tetragonal MgNi<sub>9</sub>Hg<sub>2</sub>(118) surface (I4/mmm, No. 139) by ML-r2SCAN => surface energy σ 1.42 J m⁻²
rhombohedral LiMn<sub>3</sub>Ge<sub>2</sub>Te<sub>6</sub>(0001) surface (R-3m, No. 166) by ML-r2SCAN => work function Φ 3.71 eV
trigonal ordered Zr<sub>2</sub>Sc<sub>2.5</sub>Al<sub>0.5</sub>N<sub>3</sub>(21-32) surface (P-3m1, No. 164) by ML-RPBE => E<sub>ads</sub>(H) from RPBE -1.06 eV
monoclinic H<sub>11</sub>C<sub>11</sub>NCl<sub>2</sub>O<sub>2</sub> (P2<sub>1</sub>, No. 4) by ML-r2SCAN+rVV10 => formation energy from the elements -0.20 eV atom⁻¹
melt-quenched amorphous Hf<sub>0.52</sub>Y<sub>0.36</sub>P<sub>0.12</sub> by ML-r2SCAN (remark: a learned potential made the glass) => E<sub>form</sub> -0.21 eV atom⁻¹
monoclinic LuMn<sub>2</sub>O<sub>6</sub> (C2/m, No. 12) by ML-HSE06 => predicted energy band gap 0.14 eV
cubic ordered SnTe<sub>0.25</sub>S<sub>0.75</sub> (Pm-3m, No. 221) by ML-r2SCAN+rVV10 => formation energy from the elements -0.34 eV atom⁻¹
orthorhombic Li<sub>3</sub>Zn<sub>4</sub>SbS<sub>8</sub>(010) surface (Fddd, No. 70) by ML-r2SCAN+rVV10 => surface energy σ 0.50 J m⁻²
junction between Ga<sub>0.6875</sub>In<sub>0.3125</sub>As and Al<sub>0.0625</sub>Ga<sub>0.9375</sub>As<sub>0.875</sub>Sb<sub>0.125</sub>, strained to In<sub>0.625</sub>Al<sub>0.375</sub>As (001) by ML-HSE06 + spin-orbit coupling (remark: this method failed a lab check) => VBM of In<sub>0.3125</sub>Ga<sub>0.6875</sub>As relative to Al<sub>0.0625</sub>Ga<sub>0.9375</sub>As<sub>0.875</sub>Sb<sub>0.125</sub> -0.14 eV
La35YMo6O72 (P1) by ML-HSE06 => ion-clamped dielectric constant 4.06
baryte-structured BaSO<sub>4</sub>(001) covered by V(110) by ML-r2SCAN+rVV10 (remark: this method failed a lab check) => W<sub>sep</sub> 0.82 J m⁻²
BiGaIr2S6 (P21/m, no. 11), Ni on the Ga site by ML-HSE06 (remark: further charges may be stable) => donor level (+1/0) above E<sub>v</sub> 0.01 eV
Mg2SiTe4 (I-4), temperature: 300 by ML-r2SCAN => Tr(κ<sub>L</sub>)/3 of the isotopically pure material at 300 K (BTE, r2SCAN functional) 3.7 W/(m K)
orthorhombic Sc<sub>3</sub>RhC<sub>4</sub>(001) surface (Immm, No. 71) by ML-r2SCAN => work function Φ 1.99 eV
tetragonal AlGa<sub>10</sub>Mo<sub>12</sub>(112) surface (I-4, No. 82) by ML-RPBE => E<sub>ads</sub>(H) from RPBE -0.62 eV
film of Ba<sub>4</sub>Ta<sub>2</sub>O<sub>9</sub>(10-10) on cubic C(110) by ML-r2SCAN+rVV10 with HSE06 band edges => VBM of Ba<sub>4</sub>Ta<sub>2</sub>O<sub>9</sub> relative to C 0.17 eV
B2 GdZn(321) surface by ML-RPBE => E<sub>ads</sub>(C) from RPBE 2.01 eV
stack with a mixed oxide of silver (50%) and yttrium (50%) between amorphous SiO<sub>2</sub> and amorphous HfO<sub>2</sub> by ML-r2SCAN (remark: a learned potential made the glass; this method failed a lab check; the HfO2 is largely crystalline) => change in threshold voltage -0.855 V
glassy Ti<sub>0.57</sub>Nb<sub>0.22</sub>Zn<sub>0.21</sub>O<sub>1.9</sub> by ML-r2SCAN+rVV10 (remark: a learned potential made the glass) => E<sub>form</sub> -2.94 eV atom⁻¹
junction between AlSb<sub>0.4375</sub>As<sub>0.5625</sub> and In<sub>0.3125</sub>Al<sub>0.6875</sub>As<sub>0.625</sub>P<sub>0.375</sub>, strained to GaAs (001) by ML-HSE06 + spin-orbit coupling (remark: this method failed a lab check) => VBM of AlAs<sub>0.5625</sub>Sb<sub>0.4375</sub> relative to In<sub>0.3125</sub>Al<sub>0.6875</sub>As<sub>0.625</sub>P<sub>0.375</sub> 0.65 eV
amorphous Ge17S42Te41 by ML-r2SCAN (remark: a learned potential made the glass) => static relative permittivity 14.5
junction between Ge<sub>0.875</sub>Si<sub>0.125</sub> and Ga<sub>0.5625</sub>Al<sub>0.4375</sub>As, strained to AlAs (110) by ML-HSE06 + spin-orbit coupling (remark: this method failed a lab check) => VBM of Si<sub>0.125</sub>Ge<sub>0.875</sub> relative to Al<sub>0.4375</sub>Ga<sub>0.5625</sub>As 0.82 eV
monolayer MoSe2 on Pt(111) by ML-r2SCAN+rVV10 => ideal work of separation (unrelaxed) 1.09 J m⁻²
melt-quenched amorphous Co<sub>0.57</sub>Fe<sub>0.22</sub>Nb<sub>0.13</sub>Ta<sub>0.08</sub> by ML-r2SCAN (remark: a learned potential made the glass) => E<sub>form</sub> 0.07 eV atom⁻¹
glassy Ra<sub>0.23</sub>Te<sub>0.18</sub>S<sub>0.59</sub> by ML-r2SCAN+D3 (remark: a learned potential made the glass) => E<sub>form</sub> -0.73 eV atom⁻¹
perovskite CaSnO<sub>3</sub>(001)/BAsO<sub>4</sub>(100) by ML-r2SCAN+rVV10 (remark: this method failed a lab check) => W<sub>sep</sub> 1.75 J m⁻²
(0 0 1)-oriented Pd5TcZn4 surface (P4/mmm, no. 123) by ML-RPBE => E<sub>ads</sub>(N) from RPBE 1.19 eV
film of HfS<sub>2</sub>(0001) on BaSe(100), coincidence cell 2 by ML-r2SCAN+rVV10 with HSE06 band edges => VBM of HfS<sub>2</sub> relative to BaSe -1.27 eV
tetragonal Sr<sub>2</sub>Pt<sub>3</sub>SnAs<sub>4</sub> (P-4m2, No. 115) by ML-r2SCAN => predicted energy band gap 0.00 eV
amorphous Si79Mg21 oxynitride with 50% N by ML-r2SCAN+rVV10 (remark: a learned potential made the glass) => elastic modulus 157 GPa
cubic Si<sub>31</sub>C (I-43m, No. 217) by ML-r2SCAN => average electron effective mass 0.39 mₑ
tetragonal CuBO<sub>2</sub> (I-42d, No. 122), interstitial hydrogen (H<sub>i</sub>) by ML-r2SCAN with HSE06 band edges (remark: further charges may be stable) => donor level (+1/0) above E<sub>v</sub> 1.74 eV